ML estimates for real and hypothetical materials (not calculations)

A dilute Mn solute in Nb (space group P6/mmm) was studied in ML-r²SCAN, where its solution energy E_sol (elemental solute reference) equals 0.14 eV.

Within ML-r2SCAN+rVV10, fcc aluminum(100) on top of sillenite bismuth silicon oxide (110) (remark: this method failed a lab check) is found to have a work of interfacial separation of 1.60 J/m2.

Within ML-r²SCAN, CaIn2(BO3)2 (space group P-1) is found to have an estimated band-gap energy of 2.86 eV.

Within ML-r2SCAN+rVV10, the (111) surface of CsSrP (space group P4/nmm) is found to have an ionization energy of 2.15 eV.

a-Ga33Ge11Te56 was studied in ML-r2SCAN+rVV10 (remark: a learned potential made the glass), where its gravimetric density equals 5.35 g/cm³.

Within ML-r²SCAN, the interface between divanadium carbide and silicon(111), with segregated Sr is found to have an interfacial energy σ of 1.08 J/m2.

Within ML-HSE06 + SOC, the interface of GaAs0.8125P0.1875 with AlAs0.3125P0.6875, coherently strained to (001)-oriented GaAs0.375P0.625 (remark: this method failed a lab check) is found to have a valence band lineup (GaAs0.8125P0.1875 measured from AlAs0.3125P0.6875) of 0.93 eV.

Ca5La5Ge3P3 (space group No. 193) was studied in ML-r2SCAN+rVV10, where its bulk elastic modulus equals 54 GPa.

Within ML-HSE06, Sr_Ag in AgScS2 (space group No. 122) (remark: further charges may be stable) is found to have a (0/+1) charge transition level above the VBM of 2.69 eV.

the interface of In0.4375Ga0.5625As0.625P0.375 with AlAs0.6875P0.3125, coherently strained to (001)-oriented InP was studied in ML-HSE06 + SOC (remark: this method failed a lab check), where its conduction band lineup (AlAs0.6875P0.3125 measured from In0.4375Ga0.5625As0.625P0.375) equals 0.27 eV.

Within ML-r2SCAN+rVV10, Sn6PSe3S2 (space group C2/m) is found to have a G-modulus of 26.4 GPa.

TlAlV2O8 (space group C2/m) was studied in ML-r²SCAN, where its effective mass of holes equals 1.94 mₑ.

indium(101)/Pb-terminated tetragonal perovskite-type lead titanate (100) was studied in ML-r2SCAN+rVV10 (remark: this method failed a lab check), where its work of separation (WoS) equals 0.52 J/m2.

Within ML-r2SCAN+rVV10, a-B0.45Si0.28C0.14H0.13 (1.887 g/cc) (remark: a learned potential made the glass) is found to have an energy of formation of 0.30 eV per atom.

Within ML-r2SCAN+rVV10 with HSE06 band edges, the tetragonal magnesium fluoride (110)/orthorhombic InGaN2(010) [wurtzite (10-10)] interface is found to have a valence band lineup (MgF2 measured from InGaN2) of -4.93 eV.

MnPO2N2 (space group I41md) (temperature: 300) was studied in ML-r²SCAN, where its Tr(κ_L)/3 of the isotopically pure material at 300 K (BTE, r2SCAN functional) equals 11.3 W/(m·K).

a Hf2PdZn(110) slab (space group No. 216) was studied in ML-r²SCAN, where its surface energy equals 1.60 J/m2.

CaW2S2(AsS4)2 (space group Fddd) was studied in ML-r2SCAN+U, where its conduction-band effective mass equals 1.38 mₑ.

hexagonal scandium diboride (10-11) on top of cubic cadmium selenide (110) was studied in ML-r2SCAN+rVV10 (remark: this method failed a lab check), where its work of interfacial separation equals 1.32 J/m2.

Ba4ZnIn2IrPd5 (space group P1) was studied in ML-r²SCAN, where its formation energy per atom equals -0.58 eV per atom.

Cs4WS5 (space group P213) was studied in ML-r2SCAN+rVV10, where its formation energy per atom equals -1.20 eV per atom.

Within ML-r²SCAN, Ti12Mn2Ru4C2N (space group No. 119) is found to have a formation energy per atom of -0.71 eV per atom.

ZnInFeO4 (space group No. 160) (for T = 300 K) was studied in ML-r²SCAN, where its isotopically pure lattice thermal conductivity equals 20.2 W/(m·K).

Ni12Cu6Se (space group No. 65) was studied in ML-r²SCAN, where its estimated band-gap energy equals 0.00 eV.